Machine-learning estimates, not calculations

At the estimated r2SCAN+rVV10 level, Ni(111) on Li2O(110) (antifluorite structure) (remark: this method failed a lab check: a work of adhesion's change between two substrates) shows an ideal work of separation of 1.37 J m-2.